1. C$_{12}$H$_{19}$NO$_{4}$(110) surface (P2$_{1}$): ML-DFT (r2SCAN) ionization energy 5.61 eV